# Properties predicted by machine learning for materials that may not exist

ML-r2SCAN with HSE06's shift run on amorphous Ta55Pb31Bi14 oxide (remark: a learned potential made the glass; this method failed a lab check) finished: predicted E_Tauc = 3.99 eV
ML-r2SCAN with HSE06's shift run on amorphous BiLaBON (34.3 at.% Bi, 3.7 at.% La, 2.9 at.% B, 55 at.% O and 4.1 at.% N) (remark: a learned potential made the glass; this method failed a lab check) finished: predicted E_Tauc = 2.88 eV
ML-r2SCAN with HSE06's shift run on amorphous aluminum hafnium silicon oxide (Hf/(Al+Hf+Si) = 0.41, Si/(Al+Hf+Si) = 0.18) (remark: a learned potential made the glass; this method failed a lab check) finished: predicted E_Tauc = 5.88 eV
ML-r2SCAN with HSE06's shift run on amorphous AlMgON (34.9 at.% Al, 12.9 at.% Mg, 26.1 at.% O and 26.1 at.% N) (remark: a learned potential made the glass; this method failed a lab check) finished: predicted E_Tauc = 3.83 eV
ML-r2SCAN with HSE06's shift run on amorphous barium strontium hafnium oxide (Sr/(Ba+Sr+Hf) = 0.39, Hf/(Ba+Sr+Hf) = 0.19) (remark: a learned potential made the glass; this method failed a lab check) finished: predicted E_Tauc = 4.15 eV
ML-r2SCAN with HSE06's shift run on amorphous Ti46Ge29Nb16Ta9 oxide (remark: a learned potential made the glass; this method failed a lab check) finished: predicted E_Tauc = 4.28 eV
ML-r2SCAN with HSE06's shift run on amorphous SiLaAlON (27 at.% Si, 6.6 at.% La, 5 at.% Al, 41.8 at.% O and 19.7 at.% N) (remark: a learned potential made the glass; this method failed a lab check) finished: predicted E_Tauc = 5.14 eV
ML-r2SCAN with HSE06's shift run on amorphous Se-Ge-As-Si (42 at.% Ge, 8 at.% As and 7 at.% Si, balance Se) (remark: a learned potential made the glass; this method failed a lab check) finished: predicted E_Tauc = 0.83 eV